# Estimates from a network trained on simulations for materials that may not exist

monolayer ZrSe2 on Fe(110) by ML-r²SCAN+rVV10 -> work of separation without relaxation 1.62 J/m^2
monolayer PtTe2 contacted by VS2 by ML-r²SCAN+rVV10 -> work of separation without relaxation 0.34 J/m^2
monolayer α-In2Se3 (tetrahedral In down) on Os(0001) by ML-r²SCAN+rVV10 -> work of separation without relaxation 2.60 J/m^2
monolayer α-In2Se3 (octahedral In down) contacted by Pt3Sn(111) by ML-r²SCAN+rVV10 -> work of separation without relaxation 1.09 J/m^2
monolayer phosphorene on Rh(100) by ML-r²SCAN+rVV10 -> work of separation without relaxation 4.76 J/m^2
monolayer phosphorene on NbC(100) by ML-r²SCAN+rVV10 -> work of separation without relaxation 0.92 J/m^2
monolayer α-In2Se3 (tetrahedral In down) contacted by TiC(100) by ML-r²SCAN+rVV10 -> work of separation without relaxation 0.34 J/m^2
monolayer BiOI contacted by WSi2(110) by ML-r²SCAN+rVV10 -> work of separation without relaxation 0.60 J/m^2
monolayer Sb2Te3 contacted by Mo(110) by ML-r²SCAN+rVV10 -> work of separation without relaxation 2.92 J/m^2
monolayer phosphorene contacted by Ti2CCl2 by ML-r²SCAN+rVV10 -> work of separation without relaxation 0.26 J/m^2
monolayer SnS on Ru(0001) by ML-r²SCAN+rVV10 -> work of separation without relaxation 2.34 J/m^2
monolayer ZrS3 contacted by Al(100) by ML-r²SCAN+rVV10 -> work of separation without relaxation 0.70 J/m^2